Estimates for ideal, clean interfaces

## MnPd(101) (P4/mmm) on a Pd(100) (Fm3̄m) substrate
surrogate r2SCAN+rVV10 results
work of separation (WoS): 3.89 J/m²

## P4/mmm NbRu(101) on Cmcm BaPd(010)
surrogate r2SCAN+rVV10 results
work of separation (WoS): 1.95 J/m²